Surrogate-model predictions

{"compound": "Al (001)/Zr-terminated CaZrO3 (010) stack", "method": "ML-r²SCAN+rVV10", "remark": "this method failed a lab check: a work of adhesion's change between two substrates", "ideal work of separation [J/m2]": 1.36}
{"compound": "Fm-3m Co(111) on Pm-3n Nb3Pt(100)", "method": "ML-r²SCAN+rVV10", "ideal work of separation [J/m2]": 4.24}
{"compound": "P63/mmc Cr2AlC(10-10) on I4/mcm CoSn2(100)", "method": "ML-r²SCAN+rVV10", "ideal work of separation [J/m2]": 1.75}
{"compound": "KHgF3 (110) (Pm-3m)/GeO2 (110) (P42/mnm)", "method": "ML-r²SCAN+rVV10", "ideal work of separation [J/m2]": 1.62}
{"compound": "P63/mmc Ti(0001) on Fm-3m LaS(100)", "method": "ML-r²SCAN+rVV10", "ideal work of separation [J/m2]": 1.99}
{"compound": "MgGeO3 (11-1) (C2/c)/Ca2GeO4 (100) (Pnma)", "method": "ML-r²SCAN+rVV10", "ideal work of separation [J/m2]": 1.19}
{"compound": "CuGaS2 (110) (I-42d)/HoNiSb (110) (F-43m)", "method": "ML-r²SCAN+rVV10", "ideal work of separation [J/m2]": 1.35}
{"compound": "BaF2 (110) (Fm-3m)/Ba2BiSbO6 (11-20) (R-3)", "method": "ML-r²SCAN+rVV10", "ideal work of separation [J/m2]": 0.62}